- zirconium (Zr) (space group P63/mmc, No. 194), dilute-limit Ti incorporation: ML-r2SCAN E_sol relative to the pure solute element 0.26 eV
- Ni2CaO3(100) surface (space group Pmmn, No. 59), from the bulk band edges: ML-r2SCAN ionisation energy 4.21 eV
- HgZrSiTe(105) surface (space group P4/nmm, No. 129): ML-r2SCAN specific surface energy 0.43 J m-2
- amorphous Sr39Zr37La24 oxide: ML-r2SCAN (remark: a learned potential made the glass) low-frequency dielectric constant 19.2
- I-42d AgGaTe2(110) on P-4m2 AlInAs2(100) [zincblende (110)]: ML-r2SCAN+rVV10 with HSE06 band edges Ev(AgGaTe2) - Ev(AlInAs2) 0.11 eV
- Pt5Cd6Sc6Na9O19 (space group P21/m, No. 11): ML-r2SCAN predicted electronic band gap 0.00 eV
- BaSiN2 (space group P21/c), interstitial Si: ML-HSE06 (remark: further charges may be stable) donor level (+1/0) above Ev 2.37 eV
- Tl2Na2RbHCl6 (space group P-1, No. 2): ML-r2SCAN+rVV10 hole mass 3.07 m0
- monoclinic AlGa3N4(010) [wurtzite (11-20)] contacted by cubic YMg(100): ML-r2SCAN+rVV10 with HSE06 band edges (remark: this method failed a lab check) electron Schottky barrier 1.47 eV
- amorphous ZnO-SnO2-Al2O3-SiO2 (17.1 mol% SnO2, 7 mol% Al2O3 and 5.3 mol% SiO2, balance ZnO): ML-r2SCAN+rVV10 (remark: a learned potential made the glass) mass density 5.32 g/cc
- orthorhombic ScAlO3(100) contacted by hexagonal NbAu2(11-20): ML-r2SCAN+rVV10 with HSE06 band edges (remark: this method failed a lab check) electron Schottky barrier 2.47 eV
- AlAuNi4 (space group C2/m, No. 12): ML-r2SCAN unscreened plasma frequency 4.78 eV
- GaTlI4(001) surface (space group P21/c, No. 14), from the bulk band edges: ML-HSE06 ionisation energy 6.84 eV
- Cu15GaNa3IBr18 (space group C2/m, No. 12): ML-r2SCAN+D4 predicted electronic band gap 1.27 eV
- MgCaSrP2 (space group Cmc21, No. 36), B in an interstitial position: an ML model of the study of a defect (r2SCAN+rVV10, against HSE06's band edges) (remark: further charges may be stable) defect formation energy for a midgap Fermi level, minimized over the allowed atomic chemical potentials 3.06 eV
- Hg0.3125Mg0.6875Te/Zn0.1875Mg0.8125Se0.125Te0.875 heterojunction on a (001) MgTe substrate: ML-HSE06 + SOC (remark: this method failed a lab check) Ev(Hg0.3125Mg0.6875Te) - Ev(Zn0.1875Mg0.8125Se0.125Te0.875) 0.28 eV